Neural-network predictions

rhombohedral ErKS2 [R-3m, No. 166], K_i center
functional: ML-HSE06 hybrid DFT
remark: further charges may be stable; 4f levels left out
transition level above valence band (+1/0): 3.25 eV